Surrogate-model predictions

Q: What does ML-estimated r2SCAN give for migration of the Fe interstitial in hexagonal AlN in P63mc, no. 186 (wurtzite, +3 charge state)?
A: The migration barrier is 2.01 eV.